# Output of a DFT surrogate for real and hypothetical materials (not first-principles results)

compound; symmetry; method; estimated bandgap energy [eV]
In1 Mn1 N3 Nb1; P2₁/m, #11; ML-hybrid DFT (HSE06); 0.1
H44C24N3Cl3O6; P1; ML-hybrid DFT (HSE06); 4.8
Zr2PbN4; Pnma; ML-hybrid DFT (HSE06); 1.6
Ba2 Sb2 Sr1; P4/mbm, #127; ML-hybrid DFT (HSE06); 0.4
Cs6 S6 U1; R3̄, #148; ML-hybrid DFT (HSE06); 2.2
P37C35; P3m1; ML-DD-r2SCANH; 1.2
Au2 Ge1 O2 S2; R3̄m, #166; ML-GW (G0W0@r2SCAN); 1.1
Mn1 O8 Pt2 Ru1; P2/m, #10; ML-hybrid DFT (HSE06); 0.3
Cs4 O20 Ti8 U1; P2₁/c, #14; ML-hybrid DFT (HSE06); 2.2
Ba3 C1 Cl4 O3; Pnma, #62; ML-GW (G0W0@r2SCAN); 8.2
P4 S3 Te3; Cm, #8; ML-hybrid DFT (HSE06); 0.7
Ag2 Mg1 S4 Sn1; I4̄, #82; an ML model of an optimally tuned hybrid with spin-orbit coupling; 2.4
Ba3 P1; R3̄m, #166; ML-hybrid DFT (HSE06); 0.0
F5 I1 Sr1; P1̄, #2; ML-PBE0; 5.7
B1 Na1 O8 Si3; P1, #1; ML-hybrid DFT (HSE06); 7.2
In2 Mg1 Se2 Te4; Pa3̄, #205; ML-G0W0 with spin-orbit coupling; 1.5